Neither calculated nor measured, every value below is a machine-learned model's estimate of what the named method would find. Some random noise has been added.

If ML-r2SCAN+rVV10 is used for K (110) on TiC (110) (rock salt type) with nitrogen impurities at 5.0e14 cm⁻² where the two meet (remark: this method has passed no lab check, and failed one on pairs that react), the resulting relaxed separation work is 1.3 J/m2.
ML-r2SCAN+rVV10 | RuAl (110) on SrHfO3 (001) (orthorhombic perovskite type) with hydrogen impurities at 7.4e14 cm⁻² between them (remark: this method failed a lab check: a work of adhesion's change between two substrates) | impurity-modified work of separation | 0.84 J/m2
At the ML-r2SCAN level, the work of separation (relaxed, with the impurity staying on whichever surface gives the lower energy) for Cd (0001) bonded to ZrO2 (100) (polar orthorhombic hafnia structure) with boron at 9.1 atoms per nm² in between (remark: not checked against measurements) is about 0.1 J/m2.
Turning to the Mo (110)-on-Ti-ended PbTiO3 (100) (tetragonal perovskite type) interface carrying 1.1e15 hydrogen atoms per square centimetre (remark: not checked against measurements), the ML-r2SCAN relaxed separation energy per unit area amounts to 0.4 J/m2.
Question: For Pd (001) on VB (101) (CrB type) with chlorine at an areal density of 10.4 nm^-2 trapped beneath the film (remark: this method has passed no lab check, and failed one on pairs that react), what is the relaxed work of separation in ML-r2SCAN+rVV10? Answer: 0.8 J/m2.
The entry for a layer of Mg (0001) on a substrate of LaB6 (111) (calcium hexaboride type) with 1.3e15 fluorine atoms per square centimetre sandwiched between them (remark: this method has passed no lab check, and failed one on pairs that react) records the ML-r2SCAN+rVV10 film-substrate work of separation (including relaxation, with the impurity remaining on the surface where it is more stable) as about 0.7 J/m2.
The ML-r2SCAN+rVV10 result for the relaxed adhesion energy (work per area to split the interface, minimized over which surface keeps the impurity) of Pb (001) on RhSi (110) (FeSi type) with carbon impurities at 9.7e14 cm⁻² trapped beneath the film (remark: this method has passed no lab check, and failed one on pairs that react) is 0.9 J/m2.
The entry for Rh (111) on Pt-ended PtCoO2 (0001) (delafossite type) with chlorine at a coverage of 1/4 ML trapped beneath the film (remark: this method has passed no lab check, and failed one on pairs that react) records the ML-r2SCAN+rVV10 work of adhesion (energy per area to part the interface into relaxed surfaces, leaving the impurity where the energy is lower) as 2.4 J/m2.
Modelling Cu (111) on VB (101) (CrB type) with 13.3 atoms of chlorine per square nanometre where the two meet (remark: this method has passed no lab check, and failed one on pairs that react) with ML-r2SCAN+rVV10, one finds that the film-substrate work of separation (including relaxation, with the impurity remaining on the surface where it is more stable) is 1.8 J/m2.
Within the ML-r2SCAN+rVV10 approximation, the relaxed work of separation (cost per unit area of detaching the film, with the impurity on the more favourable face) for the Cu (111)/CaO (001) (rock salt type) stack with an amount of hydrogen equivalent to 3/4 ML between the layers (remark: this method failed a lab check: a work of adhesion's change between two substrates) takes the value 1.10 J/m2.
Using ML-r2SCAN+rVV10, we find that the work of separation after relaxation for HfO2 (210) (polar orthorhombic hafnia structure) coated with RuAl (110), with nitrogen at 4.4 atoms per nm² at the boundary (remark: this method failed a lab check: a work of adhesion's change between two substrates) is 1.6 J/m2.
For reference, the ML-r2SCAN relaxed work of separation (impurity left on the energetically preferred surface) for Bi (0001) bonded to Ti-ended TiB2 (0001) (aluminium diboride type) with an amount of silicon equivalent to 2.43 ML in between (remark: not checked against measurements) is 0.1 J/m2.
What does ML-r2SCAN+rVV10 give for the work of separation (relaxed, with the impurity staying on whichever surface gives the lower energy) of RuAl (110) bonded to IrO2 (110) (rutile type) with sulfur at 0.10 monolayer coverage in between (remark: this method has passed no lab check, and failed one on pairs that react)? 2.4 J/m2.
Q: What is the ML-r2SCAN+rVV10 relaxed work of separation for an interface holding 1/4 ML of fluorine between Au (111) and BaO-ended BaZrO3 (001) (cubic perovskite type) (remark: this method failed a lab check: a work of adhesion's change between two substrates)? A: about 0.7 J/m2.
In this work, the relaxed adhesion energy (work per area to split the interface, minimized over which surface keeps the impurity) for the In (101)/YAlO3 (100) (orthorhombic perovskite type) interface with fluorine at 2.6 atoms per nm² (remark: this method failed a lab check: a work of adhesion's change between two substrates) at the ML-r2SCAN+rVV10 level is 1.5 J/m2.
For reference, the ML-r2SCAN relaxed film-substrate work of separation for a film of Ag (001) on SnO2 (101) (rutile type) with 9.8 atoms of nitrogen per square nanometre at the interface (remark: not checked against measurements) is 0.0 J/m2.
